ML-r2SCAN gives MgPt4Al3 in Pmma a bandgap calculated with spin–orbit coupling (SOC) of 0.0 eV.